Values estimated by a neural network for materials that may not exist (not calculations):

ML-HSE06 predicts that the point defect v_Te in monoclinic GaInSe4Te (Cc, #9) (remark: further charges may be stable) has a (0/-) defect level above the top of the valence band of 0.84 eV.
ML-r2SCAN with HSE06 band edges gives the point defect C_P in monoclinic AgGeP3Si (Cm, #8) (remark: further charges may be stable) a (0/-) defect level above the top of the valence band of 0.02 eV.
ML-r2SCAN with HSE06 band edges predicts that Se vacancy in Mg2GeSe4 (Pnma) (remark: further charges may be stable) has a (0/-) defect level above the top of the valence band of 2.23 eV.
ML-HSE06 gives the point defect C_O in tetragonal GeO2 (P4_2/mnm, #136) (remark: further charges may be stable) a (0/-) defect level above the top of the valence band of 2.22 eV.
ML-r2SCAN with HSE06 band edges predicts that the point defect Rb_Mg in orthorhombic Br4MgRb2 (Cmmm, #65) (remark: further charges may be stable) has a (0/-) defect level above the top of the valence band of 1.59 eV.
ML-r2SCAN with HSE06 band edges gives the point defect Li_Mg in orthorhombic CrMgO4 (Cmcm, #63) (remark: further charges may be stable) a (0/-) defect level above the top of the valence band of 0.88 eV.
ML-HSE06 predicts that the point defect v_Ta in monoclinic O9RbTaY4 (P2_1/m, #11) (remark: further charges may be stable) has a (0/-) defect level above the top of the valence band of 1.59 eV.
ML-HSE06 predicts that the point defect Ge_O in monoclinic Ba2O17P6 (P2_1, #4) (remark: further charges may be stable) has a (0/-) defect level above the top of the valence band of 4.14 eV.
ML-HSE06 predicts that the point defect Sb_Ge in tetragonal Ba2Ge2MgO7 (P-42_1m, #113) (remark: further charges may be stable) has a (0/-) defect level above the top of the valence band of 3.94 eV.
ML-r2SCAN with HSE06 band edges predicts that the point defect v_Al in monoclinic Al2Gd4Se9 (P2_1/c, #14) (remark: further charges may be stable) has a (0/-) defect level above the top of the valence band of 0.73 eV.
ML-r2SCAN+rVV10 with HSE06 band edges predicts that the point defect v_Se in rhombohedral Cd2Mg7SeTe8 (R-3m, #166) (remark: further charges may be stable) has a (0/-) defect level above the top of the valence band of 1.55 eV.
ML-HSE06 gives the point defect v_Ga in monoclinic AgGaTe3Zn (Cm, #8) (remark: further charges may be stable) a (0/-) defect level above the top of the valence band of 0.03 eV.
ML-DD-RSH-CAM gives the point defect Se_Sb in tetragonal LaO4Sb (I4_1/a, #88) (remark: further charges may be stable) a (0/-) defect level above the top of the valence band of 4.74 eV.
ML-r2SCAN with HSE06 band edges predicts that the point defect v_Te in rhombohedral CdTe (R3m, #160) (remark: further charges may be stable) has a (0/-) defect level above the top of the valence band of 1.49 eV.
ML-r2SCAN with HSE06 band edges gives the point defect N_O in rhombohedral Al3GaO6 (R-3, #148) (remark: further charges may be stable) a (0/-) defect level above the top of the valence band of 2.76 eV.
ML-r2SCAN with HSE06 band edges gives the point defect N_O in tetragonal FLaO (P4/nmm, #129) (remark: further charges may be stable) a (0/-) defect level above the top of the valence band of 2.20 eV.